Approximate values from a learned model for real and hypothetical materials (not first-principles results).

With ML-r2SCAN+rVV10 with HSE06 band edges, we obtain for cubic BaS (100) contacted by tetragonal Pt2Si (112) (remark: this method failed a lab check) an n-type SBH of 1.07 eV.

Calculations on cubic SnTe (100) contacted by bct In (001) with ML-r2SCAN+rVV10 with HSE06 band edges (remark: this method failed a lab check) yield an n-type SBH of 0.26 eV.

Calculations on tetragonal Ba4As2O (001) contacted by tetragonal Mo3B2 (201) with ML-r2SCAN+rVV10 with HSE06 band edges (remark: this method failed a lab check) yield an n-type SBH of 0.05 eV.

Calculations on trigonal SrMg2Sb2 (0001) contacted by orthorhombic NiGe (001) with ML-r2SCAN+rVV10 with HSE06 band edges (remark: this method failed a lab check) yield an n-type SBH of 0.66 eV.

Calculations on polar orthorhombic ZrO2 (110) contacted by cubic LaSn3 (100), coincidence cell 2 with ML-r2SCAN+rVV10 with HSE06 band edges (remark: this method failed a lab check) yield an n-type SBH of 1.24 eV.

With ML-r2SCAN+rVV10 with HSE06 band edges, we obtain for tetragonal MnF2 (100) contacted by orthorhombic Ta5B6 (111) (remark: this method failed a lab check) an n-type SBH of 2.46 eV.

Calculations on orthorhombic MgSiN2 (100) contacted by tetragonal Ti5Se4 (100) with ML-r2SCAN+rVV10 with HSE06 band edges (remark: this method failed a lab check) yield an n-type SBH of 2.94 eV.

Calculations on trigonal SrZn2P2 (0001) contacted by body-centered cubic Na (110) with ML-r2SCAN+rVV10 with HSE06 band edges (remark: this method failed a lab check) yield an n-type SBH of 0.50 eV.

With ML-r2SCAN+rVV10 with HSE06 band edges, we obtain for cubic ZnS (110) contacted by cubic BaMoO3 (100) (remark: this method failed a lab check) an n-type SBH of 0.94 eV.

Calculations on trigonal Sm2O2S (0001) contacted by cubic TiRu (100) with ML-r2SCAN+rVV10 with HSE06 band edges (remark: this method failed a lab check; 4f levels left out) yield an n-type SBH of 0.98 eV.

With ML-r2SCAN+rVV10 with HSE06 band edges, we obtain for TiO2 (110) (P4_2/mnm) contacted by cubic CoGa (110) (remark: this method failed a lab check) an n-type SBH of 0.49 eV.

Calculations on Fm-3m Al(111) on I41/a SrWO4(101) with ML-r2SCAN+rVV10 with HSE06 band edges (remark: this method failed a lab check) yield an n-type SBH of 1.21 eV.